Estimates, from a fitted model

# ML-estimated volume per atom [Å³ per atom]; ML-estimated Young modulus [gigapascals]; ML-estimated melting point T_m [K]; ML-estimated formation enthalpy [eV/atom]; ML-estimated bulk modulus [GPa]
TaCoO4 (C2/m) is 11.5 230 2019 -2.31 190
Ba2CaSnTe3F4 is 25 49 1223 -2.61 35
GeSb2S4 (Pnma) is 24 39 833 -0.31 26
YScSb is 25 110 2192 -1.02 73
Ce2Eu2Sc2Se4O5 is 18.7 100 1825 -3.05 90
CdH4C3OBrN3 is 13.2 18 514 -0.22 13
Zr2H12C20S2N4 is 12.3 19 684 -0.07 14
Eu4VHAu2O11 is 13.1 110 1501 -2.40 120
TbHNi is 14.0 100 1267 -0.53 90
Ga4Co3 is 13.2 190 1209 -0.28 160
SrGe2N2O2 is 14.3 130 1652 -1.49 90
Rb2WNO2F5 is 17.2 25 623 -2.34 20
CsInF4 (Pbcn) is 18.3 42 1078 -2.91 32
NaP2H8Si2NO6 is 10.6 43 671 -1.50 28
WN6S8Cl5 is 22 16 389 0.10 12
RbZnAs is 28 57 1172 -0.54 35
NaMoV2O7 is 13.1 79 1331 -2.35 52
RbHoIn4Zn2S10 is 24 55 1341 -1.10 44
Sm2Pt4O15 is 13.1 120 1274 -1.16 110
Li2Nb4O11 is 11.4 150 1618 -2.82 110
Rb3ScP2O8 is 15.0 90 1567 -2.89 60
N2O3Cl6 (P21/c) is 21 11 217 -0.01 7.7
Si2H6OBr5Cl is 22 10 274 -0.69 7.4
CdInS2Cl is 23 49 1072 -0.94 44